Compound & Space group & Functional & Stiffness coefficient c$_{33}$ [GPa] \\
\hline
KTlO$_2$ & R$\bar{3}$m & ML-DFT (r2SCAN) & 132 \\
TbNO4 & I41/amd & ML-DFT (r2SCAN) & 293 \\
La$_2$Ag$_3$Ir & Pmm2 & ML-DFT (r2SCAN) & 100 \\
Sr2PdGe & Amm2 & ML-DFT (r2SCAN) & 55 \\
SrBiGaS4 & P21/m & ML-r2SCAN+rVV10 & 74 \\
Zn3Cr4Mo8W9 & P4mm & ML-DFT (r2SCAN) & 372 \\
LaRuIn$_4$ & Pmma & ML-DFT (r2SCAN) & 122 \\
Ni$_2$ZnGa$_4$Ir$_3$ & P$\bar{4}$m2 & ML-DFT (r2SCAN) & 252 \\